crystal; space group; system; functional; remark; result
HfAl3 in contact with AlN(0001); -; -; ML-r²SCAN; -; γ_int 1.94 J/m2
AlGaN2(010) [wurtzite (10-10)] with a NiAs(10-10) overlayer; -; -; ML-r²SCAN+rVV10; this method failed a lab check; work of separation W_sep 1.44 J/m2
C7H5AgN4; #14; -; ML-G0W0 with spin-orbit coupling; -; predicted band-gap energy 4.73 eV
Ga2RhBr8; Cm; -; ML-HSE; -; predicted band-gap energy 2.26 eV
BL CoTe2; -; -; ML-r²SCAN+rVV10; this method failed a lab check; ideal work of separation 0.786 J/m2
NiSr2Ge2; #12; -; ML-HSE; -; predicted band-gap energy 0.00 eV
Sr0.5Pb0.5SnO3/LaAl0.25Sc0.75O3 interface on PbSnO3(001); -; -; an ML model of a dielectric-dependent hybrid+SOC; this method failed a lab check; ΔE_c (LaAl0.25Sc0.75O3 relative to Sr0.5Pb0.5SnO3) 2.50 eV
Sr6HfCa2Si6; #139; -; ML-r²SCAN; -; plasma frequency 1.11 eV
BaZrF6 (barium hexafluorozirconate); #166; (F_Ba + Ba_F) defect complex, charge: 0; ML-r²SCAN; -; formation energy of a pair of neighbouring anti-site defects 5.84 eV
(10-14)-oriented InRbS2 surface; #166; -; ML-r²SCAN; -; ionization potential (IP) 4.90 eV
a-(TiO2)0.64(ZnO)0.25(SiO2)0.11; -; -; ML-r²SCAN; a learned potential made the glass; static k value 22.0
Ca6Sb2ON; #225; -; ML-r²SCAN; -; predicted band-gap energy 0.00 eV
a-(Al2O3)0.262(HfO2)0.525(La2O3)0.156(SiO2)0.057; -; -; ML-r²SCAN with HSE06's shift; "a learned potential made the glass; this method failed a lab check"; predicted optical band gap (Tauc) 5.80 eV
single-layer TiS3 contacted by NiAl(110); -; -; ML-r²SCAN+rVV10; -; W_ad (unrelaxed) 1.10 J/m2
YSi(010) deposited on Ba2SnO4(001); -; -; ML-r²SCAN+rVV10 with HSE06 band edges; this method failed a lab check; φ_Bn 0.23 eV
InF3(0001) with an Ir(111) overlayer; -; -; ML-r²SCAN+rVV10; this method failed a lab check; work of separation W_sep 0.77 J/m2